Surrogate-model predictions

{"compound": "monoclinic HfO2", "system": "Li_i defect and F at a site normally held by O side by side", "method": "estimated HSE06", "remark": "shallow levels aren't counted", "ε(0/-2) above the valence band maximum [eV]": 5.61}
{"compound": "monoclinic ZrO2", "space_group": "P21/c", "system": "nearest-neighbor pair of a C_i interstitial and a Sc_Zr substitution", "method": "surrogate HSE06", "remark": "shallow levels aren't counted", "+3/0 thermodynamic level (from VBM) [eV]": 3.07}
{"compound": "α-quartz SiO2", "system": "C-on-O substitution immediately neighbouring one O atom in an interstitial position", "method": "ML-HSE06", "binding energy of the -2 complex [eV]": 1.39}
{"compound": "bixbyite In2O3", "system": "interstitial N beside Be in place of one In atom", "method": "ML-predicted HSE06", "remark": "shallow levels aren't counted", "transition level above valence band (+2/+1) [eV]": 1.16}